The following values are all machine-learning estimates of the named functional's results, rather than calculations or measurements. Some random noise has been added.

Within the estimated r²SCAN approximation, the dopant segregation energy (best interface site relative to the semiconductor interior, negative if the interface is preferred) for Pt2Ga3 (relaxed from COD 7221119) on Si(111) with a single Zn atom replacing Si at the interface (remark: an idealized interface) takes the value -1.4 eV.
The table lists the estimated HSE06 E_bind (neutral defects, energy cost of separating the pair) for Te on O's site next to Te on O's site in InGaZnO4 (P2/m, an ordered alloy) as 0.0 eV.
In the case of the In_Hf–Au_i center in o-hafnium dioxide (Pca2_1), the complex binding energy for neutral pair from neutral constituents (energy released on pairing) from estimated HSE06 is about 1.80 eV.
Estimated HSE06 puts the complex binding energy (neutral defects, positive = bound) for a defect pair of an Ag interstitial defect and Pt at a substitutional site in germanium at about 1.2 eV.
The estimated HSE06 functional places the sequential binding energy (energy with which the preformed neutral cluster holds one further neutral interstitial) for the H interstitial attached to the vacancy-dopant cluster B3V in α-Ge at 2.6 eV.
Estimated r²SCAN work of separation after relaxation for baddeleyite-structured ZrO2(111) coated with RuAl(110), with Si impurities at 1.0e15 cm⁻² at the boundary (remark: not checked against measurements): about 0.90 J/m2.
Estimated r2SCAN+rVV10 puts the relaxed separation work (lower of the values for leaving the impurity on the film or on the substrate) for the NiAl(110)/HfSi2(101) interface with Cr at a coverage of 0.88 ML (remark: this method has passed no lab check, and failed one on pairs that react) at 3.4 J/m2.
Note on an extra Cu atom between lattice sites at the interface of RhSi on SiGe(001) (remark: an idealized interface): dopant segregation energy (best interface site relative to the semiconductor interior, negative if the interface is preferred) with estimated r²SCAN is -1.34 eV.
Within the estimated HSE06 approximation, the binding energy (positive if they attract) (between neutral defects) for Co_Cd–Cl_Te in CdTe takes the value 0.2 eV.
At the estimated HSE06 level, the neutral-pair binding energy (positive when the pair is more stable than its separate neutral parts) for the 1NN complex of Zn occupying one Mo site with an adsorbed Ta atom in 1L MoSe2 is 2.8 eV.
We consider a vacant site bordered by four Sb in substitutional positions in diamond-cubic Ge, for which the estimated HSE06 full dissociation energy (cost of separating the cluster into a vacancy and individual dopants, all neutral) is about 6.2 eV.
